Machine-learning estimates, not calculations

La(001)/C54-structured TiSi2(010) stack
functional: surrogate r2SCAN+rVV10
remark: this method has passed no lab check, and failed one on pairs that react
separation work: 2.79 J m⁻²

I4/mmm HfH2(101) on Fm-3m Pt(110)
functional: surrogate r2SCAN+rVV10
ideal work of separation (W_sep): 4.64 J m⁻²

TaAs2(20-1) on ZrTe2(0001)
functional: surrogate r2SCAN+rVV10
ideal work of separation (W_sep): 0.42 J m⁻²

Al3Sc(111)/WO2(111) stack
functional: surrogate r2SCAN+rVV10
remark: this method has passed no lab check, and failed one on pairs that react
separation work: 1.88 J m⁻²

Cs(100) on BaZrO3(100)
functional: surrogate r2SCAN+rVV10
remark: this method failed a lab check: work of separation
ideal work of separation (W_sep): 0.53 J m⁻²

TaB2(0001) on ErMg(111)
functional: surrogate r2SCAN+rVV10
ideal work of separation (W_sep): 4.44 J m⁻²

Ti3InN(100) on Ag(111)
functional: surrogate r2SCAN+rVV10
ideal work of separation (W_sep): 2.19 J m⁻²

Pm-3m YMg(110) on Pm-3m ScPt(110)
functional: surrogate r2SCAN+rVV10
ideal work of separation (W_sep): 2.22 J m⁻²

CuSe2(001) on HfH2(112)
functional: surrogate r2SCAN+rVV10
ideal work of separation (W_sep): 2.53 J m⁻²

MgCu2(100) on Pd7Se2(10-1)
functional: surrogate r2SCAN+rVV10
ideal work of separation (W_sep): 3.12 J m⁻²

NbIr(110) on YIr2(110)
functional: surrogate r2SCAN+rVV10
ideal work of separation (W_sep): 4.73 J m⁻²

Sr3Ti2O7(001) on PbI2(0001) [4H polytype]
functional: surrogate r2SCAN+rVV10
ideal work of separation (W_sep): 0.25 J m⁻²

LaSn3(100) on BaMg2Sb2(10-11)
functional: surrogate r2SCAN+rVV10
remark: this method failed a lab check: work of separation
ideal work of separation (W_sep): 0.98 J m⁻²

Im-3m V(110) on P21/m TaSe3(001)
functional: surrogate r2SCAN+rVV10
ideal work of separation (W_sep): 3.01 J m⁻²

Sn(110) on LaRh(010)
functional: surrogate r2SCAN+rVV10
ideal work of separation (W_sep): 2.06 J m⁻²

P4/mmm TaRu(101) on Pnma ZrPtGe(001)
functional: surrogate r2SCAN+rVV10
ideal work of separation (W_sep): 3.82 J m⁻²

CoAl(110)/O-terminated PtCoO2(0001) stack
functional: surrogate r2SCAN+rVV10
remark: this method has passed no lab check, and failed one on pairs that react
separation work: 3.74 J m⁻²

NbGa3(001) on ZrSiS(001)
functional: surrogate r2SCAN+rVV10
ideal work of separation (W_sep): 1.14 J m⁻²

Mo5Si3(110) on ZrRh3(110)
functional: surrogate r2SCAN+rVV10
ideal work of separation (W_sep): 4.96 J m⁻²

Pd(111)/YB2(10−11) stack
functional: surrogate r2SCAN+rVV10
remark: this method has passed no lab check, and failed one on pairs that react
separation work: 3.9 J m⁻²

Nb2C(100) on SmSI(0001)
functional: surrogate r2SCAN+rVV10
remark: this method failed a lab check: work of separation
ideal work of separation (W_sep): 1.02 J m⁻²

Ti2N(111) on MoSe2(0001)
functional: surrogate r2SCAN+rVV10
remark: this method failed a lab check: work of separation
ideal work of separation (W_sep): 1.48 J m⁻²

Ta2Si(112) on Ta(110)
functional: surrogate r2SCAN+rVV10
ideal work of separation (W_sep): 4.69 J m⁻²

Fm-3m NbN(100) on I41/a BaAu2O4(101)
functional: surrogate r2SCAN+rVV10
remark: this method failed a lab check: work of separation
ideal work of separation (W_sep): 1.3 J m⁻²